# ML estimates for materials that may not exist

We ran ML-r2SCAN on the (20-1) surface of Cs2Cr3S6 (C2/m) and found that its surface energy per unit area is 0.29 J m-2.